Estimates, from a fitted model

Columns: ML-estimated lattice thermal conductivity [W/(m K)]; ML-estimated melting temperature T_m [kelvin]; ML-estimated linear thermal expansion coefficient [×10⁻⁶ K⁻¹]; ML-estimated compression modulus [gigapascals]; ML-estimated volume per atom [Å³]
NiSn<sub>2</sub>W: 3.96, 1362, 9.8, 123, 18.6
YbTeI: 1.29, 1317, 18.9, 23.8, 36
Ce<sub>0.364</sub>La<sub>0.546</sub>Sb<sub>11.97</sub>Fe<sub>4</sub>: 1.37, 1223, 13.0, 89, 22
Yb<sub>2.69</sub>Ni<sub>11.31</sub>As<sub>7</sub> (#174): 2.67, 1424, 13.6, 144, 14.0
Mn<sub>0.2125</sub>Co<sub>0.6375</sub>P<sub>2</sub>Se<sub>4</sub>: 2.02, 772, 13.9, 29.0, 23
Gd(CuO)3: 2.16, 1473, 10.1, 102, 13.2
Sm<sub>5</sub>In<sub>2</sub>Sb<sub>6</sub>: 2.22, 1634, 11.9, 59, 30
ZnAg<sub>2</sub>GeTe<sub>4</sub>: 0.85, 940, 7.9, 42.5, 30
Sr<sub>3</sub>Mg<sub>15</sub>Ga<sub>2</sub>Bi<sub>13</sub>Sb: 1.18, 995, 15.7, 39.6, 30
BaAg2Te2 (Pnma): 0.425, 1299, 18.4, 39.4, 30
SrMn<sub>2</sub>Bi<sub>2</sub>: 2.69, 1232, 13.9, 37.1, 29
SrCa<sub>2</sub>Sb<sub>2</sub>: 2.35, 1612, 15.9, 32.5, 35
ZrS<sub>1.69</sub>Se<sub>0.31</sub> (#164): 5.3, 1587, 13.2, 38.4, 23
ZnInSbTe: 5.9, 1081, 7.5, 47.0, 31
LaAsS<sub>4</sub>: 1.41, 1209, 12.3, 41.8, 25
CuIn0.09Al0.91Te2: 4.85, 1217, 8.4, 52, 27
SrNaBi: 1.29, 1244, 20.8, 30.8, 33
Ta<sub>0.81</sub>Mn<sub>0.99</sub>Zn<sub>0.01</sub>Sb: 3.92, 1569, 10.9, 116, 18.4
SbIn<sub>2</sub>Bi: 1.67, 529, 9.3, 44.5, 32
LuGeS: 7.3, 1779, 11.1, 94, 20
HfAuB: 15.2, 2178, 8.2, 199, 14.2
MnGa<sub>2</sub>: 5.1, 1073, 16.8, 79, 15.9
ErRhSb: 2.56, 1841, 12.1, 117, 21
InAs<sub>0.41</sub>P<sub>0.59</sub> (#216): 29.6, 1225, 4.9, 64, 26